Estimates, from a fitted model

Columns: ML-estimated ΔH_f [eV per atom]; ML-estimated bulk modulus K [GPa]; ML-estimated volume per atom [Å³ per atom]; ML-estimated thermal conductivity [W/mK]
OAs (P63/mmc): -1.0, 14.7, 17.4, 4.25
Ca$_3$Pb: -0.53, 28.8, 34, 1.11
Hf$_9$Ge$_3$PdSO$_{28}$: -3.0, 176, 11.9, 3.31
Li$_3$Mg$_3$ZrO$_7$: -3.0, 117, 9.7, 3.80
BiP$_{0.7}$N$_{0.3}$: 0.11, 46.8, 24, 3.09
YbSc$_2$: -0.06, 37.4, 30, 6.2
LuTl: -0.42, 63, 25, 24.4
K2MnO3: -1.9, 55, 15.4, 2.13
As$_3$Ru: -0.35, 134, 18.1, 9.7
MnGa6O10: -2.2, 187, 10.9, 5.9
NbAl$_{1.4}$Cu$_{0.6}$: -0.43, 158, 15.3, 25.5
Y(GaH$_4$)$_3$: -0.05, 11.2, 13.5, 3.64
EuTeBr: -1.8, 31.4, 31, 1.55
ZrIn$_2$Sn: -0.41, 79, 22, 26.8
Na$_6$PbSe$_3$S: -1.1, 27.6, 25, 0.88
Pr$_2$SO$_6$: -3.0, 111, 13.3, 2.78
ZnWSe4: -0.45, 30.5, 24, 2.26
Zn$_2$C: 0.15, 142, 11.8, 13.6
Zn$_{0.995}$La$_{0.005}$S: -1.1, 76, 19.9, 15.9
CeTi$_2$S$_6$: -1.7, 55, 21, 1.56
Cs$_{18}$Mn$_3$Rb$_4$Te$_{14}$Se$_4$: -1.1, 14.6, 45, 0.454
ScOs: -0.46, 183, 16.5, 75
NaF$_4$: -1.2, 15.4, 13.5, 1.83
Cs$_2$Pd$_3$: -0.09, 33.1, 28, 6.3
NiIn$_2$: -0.20, 94, 18.9, 101
BaSF$_6$: -2.6, 33.2, 14.9, 1.31
Er$_6$FeS$_4$O$_{10}$: -3.0, 122, 14.9, 2.34
Zn$_2$O$_6$ (P2$_1$/c): -0.67, 70, 11.5, 3.10
MgSiS$_3$ (R$\bar{3}$): -1.2, 66, 18.7, 3.36
orthorhombic LiCaS2 (Pmmn, no. 59): -1.8, 46.3, 20, 3.39
Ag$_2$CuO$_5$S: -1.0, 63, 12.7, 1.14
AlC$_2$ (P4$_2$/mnm): 0.19, 135, 10.7, 44.2